A fitted model's guesses for possibly hypothetical materials (not first-principles results)

BaSrY4O8 (P-1, No. 2) by ML-PBEsol+U -> ε(0) 19
Ag(001) deposited on YPO4(100) (zircon structure) by ML-r²SCAN+rVV10 with HSE06 band edges -> Ec − EF at the interface 3.4 eV
Li2Al2Se3S (C2, No. 5), C replacing Se by ML-r²SCAN with HSE06 band edges (remark: further charges may be stable) -> acceptor ionization energy (0/-) 1.6 eV
Ti2OF5 (P3221, No. 154) by ML-r²SCAN+U -> conduction-band effective mass 2.7 m₀
C12H15NO4 (P-1, No. 2) by ML-HSE06 -> ε∞ 2.7
Hf2CTe (R3m, No. 160) by ML-r2SCAN -> formation energy per atom -0.9 eV per atom
BaZrSiO5 (C2/c, No. 15) by ML-r²SCAN+rVV10 -> directionally averaged lattice thermal conductivity κl at room temperature for a monoisotopic composition (Peierls–Boltzmann equation, r2SCAN) 3.0 W/m·K
ScCuB2 (Pnma), (101) surface by ML-r2SCAN -> work function 3.0 eV
amorphous Nb59Ti23Ni18 oxide by ML-r²SCAN with HSE06's shift (remark: a learned potential made the glass; this method failed a lab check) -> estimated E_Tauc 4.1 eV
non-crystalline Si–Mg–O (30.3 at.% Si, 4.5 at.% Mg and 65.2 at.% O) by an ML model of a learned potential -> specific mass 2.2 g cm⁻³
CaZrO3/K0.5Na0.5Ta0.5Sb0.5O3, pseudomorphic on SrSnO3(001) by an ML model of a dielectric-dependent hybrid + SOC (remark: this method failed a lab check) -> conduction band offset ΔEc (positive if lower in the first layer) -1.3 eV
MgZn2O3 (Cc, No. 9), (021) face by ML-r2SCAN -> ionization potential 5.8 eV